Machine-learning estimates, not calculations

## Pnma Mg2SiO4(101) on P63/mmc K3Bi(0001)
ML-r2SCAN+rVV10 results
work of separation: 1.4 J/m²

## Cmcm YGe3(010) on Im-3m Nb(111)
ML-r2SCAN+rVV10 results
work of separation: 4.1 J/m²

## I41/amd TiO2(101) on I4/mmm CsAuCl3(112)
ML-r2SCAN+rVV10 results
work of separation: 0.3 J/m²

## P4/mbm V3B2(100) on Cmcm VB(010)
ML-r2SCAN+rVV10 results
work of separation: 6.8 J/m²

## film of trigonal SnSe2 (0001) on tetragonal ScPO4 (100)
ML-r2SCAN+rVV10 results
work of separation: 0.2 J/m²

## P-6m2 MoP(0001) on Cmcm TaB(010)
ML-r2SCAN+rVV10 results
work of separation: 6.1 J/m²

## Pb (111)/LaGaO3 (010) (orthorhombic perovskite structure)
ML-r2SCAN+rVV10 results
remark: this method failed a lab check: a work of adhesion's change between two substrates
work of separation: 1.2 J/m²

## film of wurtz-stannite Cu2ZnSiS4 (010) on rhombohedral Bi2Se3 (0001)
ML-r2SCAN+rVV10 results
work of separation: 0.3 J/m²